Surrogate-model predictions

With ML-estimated HSE06, we obtain for As on W's site next to Ta on W's site in bulk 2H-WSe2 a binding energy in the neutral charge state of 0.53 eV. With estimated HSE06, we obtain for Hf on Y's site next to Te on O's site in cubic Y2O3 a E_B (neutral) of 0.79 eV. Calculations on Cl in place of one O atom next to a Sr_Ga substitution in β-Ga2O3 (space group C2/m) with estimated HSE06 yield a pair binding energy for a Fermi level at the conduction band's bottom of 0.53 eV. With estimated HSE06, we obtain for F substituting for N and interstitial Be side by side in wurtzite GaN (space group P63mc) a binding energy for E_F pinned at the conduction band's bottom of 1.22 eV. With ML-predicted HSE06, we obtain for a Cl atom occupying a C site paired with F in place of one C atom in 4H-SiC (space group P63mc) a binding energy (positive if they attract) (between neutral defects) of 1.91 eV. Calculations on a complex of Mn in place of one Hf atom and Se substituting for O in monoclinic HfO2 with estimated HSE06 yield a complex binding energy, Mn_Hf(-1) + Se_O(0) → Mn_Hf–Se_O(-1) of 1.21 eV. Calculations on one Cu atom in place of a host Si atom as a nearest neighbour of substitutional Na on the Si site in α-quartz SiO2 with estimated HSE06 yield a binding energy (Fermi level at mid-gap) of 0.47 eV. Calculations on a nearest-neighbor pair of a nickel interstitial and a lithium atom occupying a zinc site in wurtzite ZnO with estimated HSE06 yield a complex binding energy, Li_Zn(-1) + Ni_i(+2) → Li_Zn–Ni_i(+1) of 1.82 eV. Calculations on the Hf_Si-Na_i pair in beta-Si3N4 with surrogate HSE06 yield a E_B (neutral) of 1.51 eV. With ML-HSE06, we obtain for the Mg_In-Si_In complex in InGaZnO4 (space group P2/m) (an ordered alloy) a binding energy (positive if they attract) (Mg_In(+1) + Si_In(+1) → Mg_In–Si_In(+2)) of 0.26 eV. With ML-estimated HSE06, we obtain for a nearest-neighbor pair of substitutional magnesium on the indium sublattice and substitutional cadmium on the indium sublattice in bixbyite In2O3 (space group Ia-3) a binding energy (positive if they attract) (between neutral defects) of 1.02 eV. With surrogate HSE06, we obtain for silicon at a copper site beside a magnesium atom occupying a copper site in Cu2O (space group Pn-3m) a binding energy (positive if they attract) (Fermi level at the conduction band's bottom) of 0.42 eV.